Estimates, from a fitted model

For each compound: ML-estimated atomic volume Ω [Å³ per atom]; ML-estimated rigidity modulus [GPa]; ML-estimated energy of formation [eV per atom]; ML-estimated Debye temperature [kelvin]; ML-estimated bulk modulus [gigapascals]
EuCrSn | 25.6, 29, -0.45, 211, 43.8
Te₈H₆RuC₂S₂Br | 22.2, 8, 0.00, 155, 15.9
BaMg₃ | 31.2, 16, -0.08, 253, 25.0
InSbI₆ | 41.6, 6.8, -0.43, 111, 11.3
FSn₃ | 23.7, 15, -0.8, 177, 46.1
Li3LuGe2O7 | 11.60, 50, -2.5, 462, 89
Ag₆NdB₃O₉ (P2₁/c, No. 14) | 12.96, 23, -1.6, 265, 90
Cs₃Cu₃Cl₇.₉Br₀.₁OH | 26.4, 6.5, -1.4, 146, 15.0
Cs₂NdO₃ (Cmc2₁, No. 36) | 23.2, 18, -2.4, 202, 46.4
KP₅ | 24.9, 9, -0.26, 232, 14.8
BaCrGe₄O₁₀ (P4/ncc, No. 130) | 14.43, 33, -2.2, 370, 89
Sm₅Te₇ | 30.9, 28, -1.6, 198, 57
Gd₂P₂AuO | 18.77, 48, -1.8, 267, 107
Pr₃Se₂ON (C2/m, No. 12) | 22.8, 36, -2.5, 253, 70
KTcS₄ | 25.3, 9, -0.72, 194, 17.3
ordered Zn₀.₅Hg₁.₅OCl₂ | 22.3, 10, -0.9, 140, 32.2